Read every value below as a machine-learned estimate of what the stated method would give, not as a calculation or measurement. Some random noise has been added.

For an extra Ag atom between lattice sites sitting between the Ta film and the Si (110) surface (remark: an idealized interface), the interfacial dopant segregation energy at the ML-estimated DFT-r2SCAN level of theory is -2.1 eV.
ML-estimated DFT-r2SCAN | the Ta_i defect at the junction of TaPd2 (relaxed from COD 1523675) and Ge (110) (remark: an idealized interface) | best-site segregation energy | -3.79 eV
Method: ML-estimated r2SCAN+rVV10; property: relaxed work of separation; structure: a layer of Ti (0001) on a substrate of SnO2 (110) (rutile structure) with Si at an areal density of 5.8 nm^-2 sandwiched between them (remark: this method failed a lab check: a work of adhesion's change between two substrates); value: 3.60 J/m^2.
System: a H–Ag defect pair (H(Si)–Ag(i)) in zinc-blende SiGe (F-43m, an ordered alloy); functional: ML-estimated DFT-HSE06; pair binding energy (energy released on pairing) for neutral defects: about 3.1 eV.
The ML-estimated DFT-r2SCAN prediction for the impurity-modified work of separation of the Sn (100)/Al2O3 (0001) (corundum structure) stack with 11.1 atoms of B per square nanometre between the layers (remark: not checked against measurements) is about 0.88 J/m^2.
With exchange and correlation described by ML-estimated DFT-HSE06, the pairing energy for neutral defects (isolated defects minus complex) for hydrogen incorporated on the tellurium sublattice paired with indium incorporated on the zinc sublattice ($\mathrm{H_{Te}}$–$\mathrm{In_{Zn}}$) in cubic zinc telluride (ZnTe) (F-43m) is about 1.4 eV.
ML-estimated DFT-HSE06 puts the binding energy (positive if they attract) (between neutral defects) for Mo on Ga's site next to interstitial Pt in zinc-blende GaAs (F-43m) at about 1.73 eV.
If you need the segregation energy (minimum dopant energy over interface sites minus its energy within the semiconductor) for a substitutional Te atom at the interface between TiB2 and Si (111) (remark: an idealized interface), ML-estimated DFT-r2SCAN gives -2.01 eV.
The ML-estimated DFT-r2SCAN functional places the work of separation after relaxation for an overlayer of Au (001) on TiSi (110) (FeB structure) with Al at 0.54 monolayer coverage at the buried interface (remark: not checked against measurements) at 1.83 J/m^2.
Turning to the B_i defect sitting between the Pd3Sn (relaxed from COD 9004160) film and the SiGe (100) surface (remark: an idealized interface), the ML-estimated DFT-r2SCAN segregation energy (negative when the best interface site is more stable than a site inside the semiconductor) amounts to -1.99 eV.
Result for a nearest-neighbor Sb_B–Ag_B pair in h-BN, ML-estimated DFT-HSE06 level, complex binding energy (neutral defects, positive means attraction): about 4.4 eV.
Within ML-estimated DFT-HSE06, the capture energy (drop in energy on adding one neutral interstitial to the neutral cluster) for S at an interstitial site trapped by a single InV defect in elemental silicon comes to about 4.6 eV.
Turning to the interface between Cu (111) and TaN-terminated TaN (11-21) (ε-TaN structure) containing 1/4 ML of P (remark: this method has passed no lab check, and failed one on pairs that react), the ML-estimated r2SCAN+rVV10 relaxed work of separation (cost per unit area of detaching the film, with the impurity on the more favourable face) amounts to 2.37 J/m^2.
ML-estimated DFT-r2SCAN predicts the bulk-to-interface transfer energy (dopant energy at the best interface site minus that in the semiconductor) for a single Sc interstitial at the Si (100) face beneath a layer of a-Si0.7Ge0.3O2 (remark: an idealized interface; a learned potential made the glass) to be -4.29 eV.
